Estimated by a model fitted to DFT

Formula	Functional	Remark	Work of separation [J/m²]
palladium(111)/lithium tantalate (11−20) interface	surrogate r2SCAN+rVV10	this method failed a lab check: a work of adhesion's change between two substrates	1.16
copper(111)/Zr-terminated strontium zirconate (010) interface	surrogate r2SCAN+rVV10	this method failed a lab check: a work of adhesion's change between two substrates	1.15
orthorhombic SrSn(010) on a cubic NbIr₃(100) substrate	surrogate r2SCAN+rVV10	-	2.66
trigonal ditantalum nitride (0001) on a hexagonal Ta₃AlC₂(0001) substrate	surrogate r2SCAN+rVV10	-	6.3